Calculated results with some random noise added

At the approximate HSE06 hybrid DFT level, a N–C defect pair (N_Si–C_i) in Si shows an E_bind (neutral pair from neutral constituents, energy released on pairing) of 3.26 eV.

At the approximate HSE06 hybrid DFT level, an Al–vacancy defect pair (AlHf–VO) in ZrHfO4 (Pc) (alloy with ordered site occupancy) shows an E_bind (neutral pair from neutral constituents, energy released on pairing) of 3.52 eV.